Machine-learning estimates, not calculations

* ZrO2 (P42/nmc), As interstitial migration, tetragonal, charge state +3: ML-estimated DFT-r2SCAN migration barrier 1.93 eV